Wherever a method is named below, the value is a machine-learned estimate of what it would give, not a calculation or measurement. Some random noise has been added.

With exchange and correlation described by ML-HSE, the stepwise interstitial binding energy for the complex formed when one Al atom in an interstitial position joins the dopant-decorated vacancy Mg2V in diamond-cubic Ge (remark: all defects neutral) is 3.02 eV.
This section concerns one W atom in an interstitial position attached to a single Bi4V defect in diamond cubic Si (Fd-3m), whose attachment energy (one extra neutral interstitial joining a neutral cluster, positive if bound) in ML-HSE is 0.4 eV.
The pair dissociation energy (energy needed to split the neutral pair into isolated neutral defects) that ML-HSE assigns to the Na-on-Te substitution paired with the Ge_Te substitutional defect at nearest-neighbour distance in single-layer MoTe2 is about 0.8 eV.
Question: For RuAl (110) on Re-terminated ReB2 (0001) with 9.8 O atoms per square nanometre where the two meet (remark: this method has passed no lab check, and failed one on pairs that react), what is the relaxed work of separation (impurity left on the energetically preferred surface) in ML-r2SCAN+rVV10? Answer: 1.39 J/m2.
If you need the trap binding energy (last interstitial only, all species neutral, positive if trapped) for an interstitial B atom added to a cluster of one Zn substituted next to a vacancy in diamond cubic Si (Fd-3m), ML-HSE gives about 5.2 eV.
Entry for an extra Pd atom between lattice sites added to the N3V complex in Si: ML-HSE capture energy (drop in energy on adding one neutral interstitial to the neutral cluster) = 1.9 eV.
The predicted dopant segregation energy (best interface site relative to the semiconductor interior, negative if the interface is preferred) for substitutional As sitting between the V3Pd (relaxed from COD 1523039) film and the Si (110) surface (remark: an idealized interface), using ML-r²SCAN, is -0.73 eV.
ML-r²SCAN puts the segregation energy per dopant atom for the Zr interstitial at the Ge (001) face beneath a layer of YSn3 (remark: an idealized interface) at -2.3 eV.
ML-HSE | C on In's site next to Mo on In's site in zinc-blende InP (F-43m) | binding energy of the complex (neutral defects, energy cost of separating the pair) | 0.64 eV
